Values estimated by a neural network for known or invented materials (not calculations).

[ML-r2SCAN] AgPS3 (space group C2/m): predicted electronic band gap = 1.71 eV
[ML-r²SCAN+rVV10] triclinic C₆H₈RaN₆O₈ (space group P-1): shear modulus = 12.4 GPa
[an ML model of the study of a defect (r²SCAN+rVV10, against HSE06's band edges)] monoclinic Ag₂HgSiSe₃S (space group Cm), H interstitial (Hᵢ) (remark: further charges may be stable): E_form (mid-gap Fermi level, growth conditions favoring the defect) = 1.07 eV
[ML-r²SCAN+rVV10 with HSE06 band edges] ML ZrS₃/NbS₂ interface (remark: this method failed a lab check): n-type Schottky barrier = 1.46 eV
[ML-r2SCAN] Sr2MgGe3 (space group Pnma), (121) surface: surface energy σ = 0.70 J/m^2
[ML-r²SCAN+rVV10] monoclinic C₇H₅NO₅Pb (space group P2₁/c): bulk modulus = 26.9 GPa
[ML-r2SCAN] orthorhombic SrB₂O₄ (strontium metaborate) (space group Pbcn): shear modulus = 34.6 GPa
[ML-r2SCAN] BRe2O8I (space group P-3m1): me* = 4.1 mₑ
[ML-r2SCAN] orthorhombic CsPd₄SeS (space group Cmmm): unscreened plasma frequency = 2.81 eV
[ML-r2SCAN] monoclinic Sr₂GeO₄ (strontium orthogermanate) (space group P2₁/m), temperature: 300: κL (avg., isotopically pure, 300 K, r2SCAN-BTE) = 2.37 W/mK
[ML-r²SCAN+rVV10, from the Fermi surface] orthorhombic UAgTe₂ (space group Pmmm): mean intraband plasma frequency = 2.14 eV
[ML-r²SCAN with HSE06 band edges] interface between VP₄ and AlGaAs₂(001) (remark: this method failed a lab check): n-type Schottky barrier = 0.99 eV
[ML-r²SCAN with hybrid band edges] amorphous P₀.₉Sc₀.₁O₂.₄/GaN interface (remark: a learned potential made the glass; this method failed a lab check): conduction band step from GaN to P₀.₉Sc₀.₁O₂.₄ = 4.89 eV
[ML-r2SCAN] crystalline HfIrC2 on amorphous SiO2 (remark: a learned potential made the glass): unrelaxed Wad = 0.99 J/m^2
[ML-r2SCAN] cubic CsAcTe₂ (space group Fd-3m): clamped-ion permittivity ε∞ computed with the r2SCAN functional = 5.22
[ML-r²SCAN+rVV10 with HSE06 band edges] ML HfS₂/Pb(111) interface (remark: this method failed a lab check): n-type Schottky barrier = 0.25 eV
[ML-r²SCAN+rVV10 with HSE06 band edges] TiO₂(101) [I4₁/amd] deposited on Ca₄Sb₂O(001) [I4/mmm]: valence band step from Ca₄Sb₂O to TiO₂ = -3.69 eV
[ML-HSE06] Ge₁₃As₁₁S₇₆ glass (remark: a learned potential made the glass): predicted band gap (tail states excluded) = 3.07 eV
[ML-HSE06] SnAl4O7 (space group Cmc21), interstitial O (remark: further charges may be stable): E(0/1+) - E_VBM = 0.67 eV
[ML-r2SCAN] 78.8ZrO₂·21.2Bi₂O₃ glass (remark: a learned potential made the glass): ε(0) = 25.5
[ML-r²SCAN with HSE06 band edges] NbB on H-terminated diamond(001) (remark: this method failed a lab check): n-type Schottky barrier = 4.57 eV
[ML-r²SCAN+U and HSE06] tetragonal Bi₂TeO₆ (space group P4₂/mnm): optical dielectric constant = 5.19
[ML-HSE06 with spin–orbit coupling] GaP0.25Sb0.75/In0.1875Ga0.8125Sb on InP(001) (remark: this method failed a lab check): valence band step from In₀.₁₈₇₅Ga₀.₈₁₂₅Sb to GaP₀.₂₅Sb₀.₇₅ = -0.37 eV
[ML-r2SCAN] interface between Be₅Au and Ga₂AsP(110): energy per unit interface area = 1.04 J/m^2
[ML-r²SCAN+rVV10] stack of two YPS₄ monolayers (remark: this method failed a lab check): work of separation = 0.217 J/m^2
[ML-r²SCAN on a learned potential's paths] monoclinic Mg₂MnN₂ (space group C2/m), Mg diffusing interstitially, ion charge: 2, path: the easiest: activation energy for migration = 0.56 eV
[ML-r²SCAN+rVV10 with HSE06 band edges] Fm-3m Rb2Se(110) on R-3m Ba2NF(10-11): valence band step from Ba₂NF to Rb₂Se = -1.29 eV
[ML-r2SCAN] Ti₀.₅₉Y₀.₂₃Si₀.₁₈O₁.₁₆₉N₀.₄₇₇ glass (remark: a learned potential made the glass): ΔE_form = -2.54 eV per atom
[ML-r²SCAN with HSE06 band edges] interface between Fe and α-Ga₂O₃(0001) (remark: this method failed a lab check): n-type Schottky barrier = 0.90 eV
[ML-r²SCAN+U] BaFe2O3 (space group Immm): valence-band hole effective mass = 2.81 mₑ
[ML-HSE06] orthorhombic SrLa₃MgAlO₈ (space group Amm2): ΔEf = -3.27 eV per atom
[ML-HSE06] KMnCl3 (space group R-3m): predicted electronic band gap = 5.31 eV